* amorphous Nb44Co36Zr20 oxynitride with 43% N: ML-r2SCAN+rVV10 (remark: a learned potential made the glass) Young's modulus 127 GPa
* Mg(O3)2 (space group P21/c), neutral O vacancy, O-rich: ML-r2SCAN+rVV10 formation energy 0.3 eV
* Ag3In deposited on O-terminated diamond(110): ML-r2SCAN with HSE06 band edges (remark: this method failed a lab check) electron barrier 3.4 eV
* (110)-oriented orthorhombic Nb2Pt3Se8 surface (space group Pbam, #55): ML-r2SCAN+rVV10 ionization potential 5.3 eV
* interface of GaSb with In0.25Al0.75As0.75Sb0.25 on a (001) GaSb substrate: ML-HSE06 with spin–orbit coupling (remark: this method failed a lab check) hole barrier from the first layer into the second 0.6 eV
* ML HfSe2 supported on HfTe2: ML-r2SCAN+rVV10 unrelaxed work of separation 0.2 J/m²
* a-Ta0.81B0.19O2.31: ML-r2SCAN+rVV10 (remark: a learned potential made the glass) formation energy -2.9 eV/atom
* monoclinic Rb2TlSbF6 (space group C2/c, #15): ML-r2SCAN hole mass 2.0 m_e
* hexagonal LiPd(0001)/tetragonal CuAlS2(101) Schottky contact: ML-r2SCAN+rVV10 with HSE06 band edges (remark: this method failed a lab check) electron barrier 1.5 eV
* a-S0.54Si0.23Ag0.23: ML-r2SCAN+rVV10 (remark: a learned potential made the glass) formation energy -0.4 eV/atom
* Sr3Cu2Hg2As4 (space group C2): ML-r2SCAN formation energy -0.7 eV per atom
* a-B0.38Al0.33Nb0.29O1.79: ML-r2SCAN with HSE06's shift (remark: a learned potential made the glass; this method failed a lab check) estimated Tauc gap 4.5 eV